compound & symmetry & theory & result \\
\hline
LaScIr & P-62m & ML-r²SCAN & second-order elastic constant C$_{44}$ 15.8 GPa \\
In3Ir2PdAl3 & P-6m2 & ML-r²SCAN & spectral extent of optical hyperbolicity 0.000 eV \\